Estimated by a model fitted to DFT

ML-HSE06 run on corundum (Al₂O₃), complex of a Cu interstitial and Al-site La (remark: shallow levels aren't counted) finished: double donor level (2+/1+) above Ev = 2.81 eV
surrogate HSE06 run on β-CSi, complex of C-site Zr and Si-site Sn (remark: shallow levels aren't counted) finished: triple donor level (3+/2+) above Ev = 0.05 eV
ML-predicted r2SCAN run on α-quartz O₂Si (space group #154), migration of the C interstitial, 2- charge state finished: migration barrier = 2.04 eV
surrogate HSE06 run on gallium nitride GaN, complex of interstitial Ga and a Fe interstitial (remark: shallow levels aren't counted) finished: double donor level (2+/1+) above Ev = 2.13 eV
ML-HSE06 run on Ge, complex of a Cu interstitial and substitutional I (remark: shallow levels aren't counted) finished: donor level (1+/0) above Ev = 0.62 eV
ML-r2SCAN run on MoS2 (space group P63/mmc), Ta migration by the interstitial mechanism, bulk 2H, charge +1 finished: migration barrier = 1.49 eV
surrogate HSE06 run on zircon-type HfO₄Si, complex of Si-site Zn and antisite Si on the O sublattice finished: pairing energy for (Si_O-Zn_Si)⁵⁺ formed from Si_O⁶⁺ + Zn_Si¹⁻ (isolated defects minus complex) = 5.21 eV
ML-estimated r2SCAN run on α-quartz GeO₂ (space group #152), migration of the Y interstitial, 1+ charge state finished: migration barrier = 0.74 eV
ML-predicted HSE06 run on cubic O₃Sc₂, complex of Sc-site P and O-site N finished: pairing energy for neutral pair from neutral constituents (isolated defects minus complex) = 2.57 eV
estimated HSE06 run on diamond cubic Si (space group Fd-3m), Zn on Si's site next to interstitial Mn (remark: shallow levels aren't counted) finished: donor level (1+/0) above Ev = 0.43 eV
ML-predicted HSE06 run on monoclinic HfO2 (space group P21/c), Lu on Hf's site next to Sn on Hf's site (remark: shallow levels aren't counted) finished: acceptor level (0/1−) above Ev = 0.58 eV
ML-HSE06 run on CuAu-I ordered In₀.₅Ga₀.₅As, complex of Ga-site Ti and In-site Re, long-range-ordered alloy (remark: shallow levels aren't counted) finished: double donor level (2+/1+) above Ev = 0.27 eV
surrogate HSE06 run on zinc-blende SiGe (space group F-43m), Ga on Si's site next to interstitial Ni, an ordered alloy (remark: shallow levels aren't counted) finished: acceptor level (0/1−) above Ev = 0.44 eV
estimated HSE06 run on indium gallium zinc oxide InGaZnO₄ (space group #10), complex of Ga-site Re and Ga-site Na, long-range-ordered alloy (remark: shallow levels aren't counted) finished: double donor level (2+/1+) above Ev = 1.79 eV
surrogate HSE06 run on zinc-blende ZnSe (space group F-43m), vacancy of Zn next to interstitial Se (remark: shallow levels aren't counted) finished: double acceptor level (1−/2−) above Ev = 1.33 eV
ML-HSE06 run on alpha-OSn (space group #129), complex of Sn-site Na and Sn-site La finished: pairing energy for (La_Sn-Na_Sn)²⁻ formed from La_Sn¹⁻ + Na_Sn¹⁻ (isolated defects minus complex) = -0.11 eV
estimated HSE06 run on bixbyite In₂O₃ (space group #206), migration of the Re interstitial, 1+ charge state finished: migration barrier = 2 eV
ML-predicted HSE06 run on aluminum arsenide AlAs, complex of a vacancy on the As sublattice and Al-site Ga (remark: shallow levels aren't counted) finished: acceptor level (0/1−) above Ev = 1.35 eV
surrogate HSE06 run on hexagonal BN, complex of a Mn interstitial and N-site O finished: pairing energy for (O_N-Mnᵢ)²⁺ formed from O_N¹⁺ + Mnᵢ¹⁺ (isolated defects minus complex) = -1.5 eV
estimated HSE06 run on aluminum nitride AlN, complex of Al-site Zn and N-site P (remark: shallow levels aren't counted) finished: acceptor level (0/1−) below Ec = 3.69 eV
ML-HSE06 run on gallium arsenide GaAs, complex of a Cl interstitial and antisite As on the Ga sublattice finished: pairing energy for neutral pair from neutral constituents (isolated defects minus complex) = 1.03 eV
ML-estimated r2SCAN run on diamond-cubic C (space group #227), migration of the As interstitial, 1+ charge state finished: migration barrier = 4.19 eV
ML-HSE06 run on magnesium oxide MgO, complex of Mg-site Li and Mg-site K finished: pairing energy for neutral pair from neutral constituents (isolated defects minus complex) = 1.43 eV
ML-HSE06 run on zinc oxide ZnO, complex of O-site Se and Zn-site B finished: pairing energy for EF = Ev + Eg/2 (isolated defects minus complex) = 0.56 eV